Estimated by a model fitted to DFT

P4/nmm LaOF(101) on P63/mmc Li3P(0001); ML-r²SCAN+rVV10; ideal work of separation (W_sep) 1.27 J/m2
P42/mnm CrO2(100) on Fm-3m MgO(100); ML-r²SCAN+rVV10 (remark: this method failed a lab check: work of separation); ideal work of separation (W_sep) 1.16 J/m2
hexagonal Hf(10-11)/cubic NiMnSb(110) junction; ML-r²SCAN+rVV10; ideal work of separation (W_sep) 3.3 J/m2
hexagonal NbAu2(10-10)/trigonal MgO2H2(0001) junction; ML-r²SCAN+rVV10 (remark: this method failed a lab check: work of separation); ideal work of separation (W_sep) 0.95 J/m2
orthorhombic BaAg2(011)/orthorhombic WTe2(001) junction; ML-r²SCAN+rVV10; ideal work of separation (W_sep) 0.81 J/m2
cubic NbIr3(111)/hexagonal ScB2(10-11) junction; ML-r²SCAN+rVV10; ideal work of separation (W_sep) 3.99 J/m2
hexagonal Ti5Si3(10-10)/tetragonal HfO2(100) junction; ML-r²SCAN+rVV10 (remark: this method failed a lab check: work of separation); ideal work of separation (W_sep) 2.89 J/m2
GaSe(0001) [P-6m2]/tetragonal Ca4Bi2O(001) junction; ML-r²SCAN+rVV10; ideal work of separation (W_sep) 0.33 J/m2
Pm-3m YZn(111) on Pnma ZrPtGe(001); ML-r²SCAN+rVV10; ideal work of separation (W_sep) 3.42 J/m2
hexagonal V2AlC(0001)/cubic NdZn(110) junction; ML-r²SCAN+rVV10; ideal work of separation (W_sep) 3.25 J/m2
cubic Al(111)/tetragonal CoPt(100) junction; ML-r²SCAN+rVV10; ideal work of separation (W_sep) 4.41 J/m2
cubic ScSb(100)/rhombohedral Ba2BiSbO6(10-14) junction; ML-r²SCAN+rVV10 (remark: this method failed a lab check: work of separation); ideal work of separation (W_sep) 1.45 J/m2
NiAl(110) on MoN(10−11) (δ-MoN structure); ML-r²SCAN+rVV10 (remark: this method has passed no lab check, and failed one on pairs that react); separation work 3.59 J/m2
Fm-3m Ir(111) on P4/mbm YB4(100); ML-r²SCAN+rVV10; ideal work of separation (W_sep) 3.52 J/m2
TiSi2(001) [Fddd]/hexagonal MoP(10-11) junction; ML-r²SCAN+rVV10; ideal work of separation (W_sep) 4.02 J/m2
cubic YZn(110)/cubic TaC(100) junction; ML-r²SCAN+rVV10; ideal work of separation (W_sep) 2.38 J/m2
hexagonal Tc(0001)/orthorhombic Ca2Si(100) junction; ML-r²SCAN+rVV10 (remark: this method failed a lab check: work of separation); ideal work of separation (W_sep) 2.06 J/m2
Pd(001) on NbN(110); ML-r²SCAN+rVV10 (remark: this method has passed no lab check, and failed one on pairs that react); separation work 3.59 J/m2
P63/mmc Mg(0001) on Cmcm NiB(111); ML-r²SCAN+rVV10; ideal work of separation (W_sep) 2.14 J/m2
cubic ThTe(111)/cubic YPtSb(100) junction; ML-r²SCAN+rVV10 (remark: this method failed a lab check: work of separation); ideal work of separation (W_sep) 2.11 J/m2
P-3m1 PtTe2(0001) on Pnma PtSi(101); ML-r²SCAN+rVV10; ideal work of separation (W_sep) 1.18 J/m2
tetragonal TiAl3(001)/cubic CuS2(100) junction; ML-r²SCAN+rVV10; ideal work of separation (W_sep) 3.14 J/m2
tetragonal SrS2(112)/cubic LuN(100) junction; ML-r²SCAN+rVV10; ideal work of separation (W_sep) 0.77 J/m2
tetragonal Mo5Si3(101)/hexagonal Tc(0001) junction; ML-r²SCAN+rVV10; ideal work of separation (W_sep) 5.06 J/m2
cubic HfRu(100)/trigonal SnS2(0001) junction; ML-r²SCAN+rVV10 (remark: this method failed a lab check: work of separation); ideal work of separation (W_sep) 4.04 J/m2
orthorhombic CrB4(100)/cubic InAs(110) junction; ML-r²SCAN+rVV10 (remark: this method failed a lab check: work of separation); ideal work of separation (W_sep) 2.2 J/m2
P4/mmm MnPt(110) on I41md NbAs(001); ML-r²SCAN+rVV10; ideal work of separation (W_sep) 3.97 J/m2
cubic Mo(111)/rhombohedral RbSmO2(10-14) junction; ML-r²SCAN+rVV10 (remark: this method failed a lab check: work of separation); ideal work of separation (W_sep) 1.48 J/m2
Pm-3m LiTl(110) on Pbcn Mo2C(010); ML-r²SCAN+rVV10; ideal work of separation (W_sep) 2.4 J/m2
cubic Rh(111)/tetragonal CoSn2(110) junction; ML-r²SCAN+rVV10; ideal work of separation (W_sep) 3.27 J/m2
hexagonal LaCu2(10-11)/orthorhombic Bi2Al4O9(010) junction; ML-r²SCAN+rVV10 (remark: this method failed a lab check: work of separation); ideal work of separation (W_sep) 1.59 J/m2
hexagonal MoS2(0001)/orthorhombic YFeO3(110) junction; ML-r²SCAN+rVV10; ideal work of separation (W_sep) 0.45 J/m2